Estimates, from a fitted model

Columns: ML-estimated band gap energy [eV]; ML-estimated thermal conductivity κ [W/mK]; ML-estimated volume per atom [Å³]
AgZnP, 0.81 1.75 17.2
Li8H8O5, 6.03 7.6 8.2
PbS$_{0.9}$Se$_{0.1}$, 0.45 1.34 26
AlCr$_{0.9}$Ni$_{0.1}$S$_{3}$, 1.30 1.96 18.2
RbSnH$_{2}$I, 3.48 0.94 29
In$_{0.59}$Ga$_{0.41}$As, 0.70 8.1 26
Cu$_{1.5}$Ag$_{0.5}$ZnSnS$_{4}$ (I-4), 1.48 2.03 21
Ga$_{0.7}$Co$_{0.3}$As, 0.84 4.40 20
LiBiSe$_{0.8}$S$_{0.6}$Te$_{0.6}$, 0.45 0.59 25
CsBeCl3, 7.78 0.81 29
Hf$_{2.2}$Zr$_{0.8}$Ni$_{3}$Sb$_{4}$, 0.26 2.65 18.6
Ge$_{0.658}$Si$_{0.282}$Cr$_{0.02}$Bi$_{0.05}$Te, 0.67 1.04 29
Cs$_{5}$BiAs$_{4}$Se$_{12}$, 1.42 0.419 34
Nd(GaO$_{2}$)$_{3}$, 4.47 4.93 12.1
Ba0.82Ge0.18Se, 2.40 0.87 33
Cu$_{2.06}$Cd$_{1.02}$Ge$_{0.5358}$Si$_{0.0342}$Sn$_{0.41}$Se$_{4}$, 1.14 1.63 23
Ga0.917In0.083As0.11Sb0.89, 0.62 6.6 28
LiCs$_{2}$LaBr$_{6}$, 5.89 0.466 36
Sb$_{2}$Se$_{2.68}$S$_{0.32}$, 1.18 0.81 27
ErY$_{0.06}$La$_{0.94}$Se$_{2}$O$_{9}$, 5.20 2.28 14.0
PrScSe3, 1.28 1.23 25
Co$_{0.99}$Ni$_{0.01}$CO$_{3}$, 3.88 5.1 9.4
Cu$_{3}$Ge$_{0.27}$Sb$_{0.73}$Se$_{4}$, 0.51 2.11 22
SnN$_{4}$Cl$_{2}$O$_{6}$, 3.35 1.54 17.2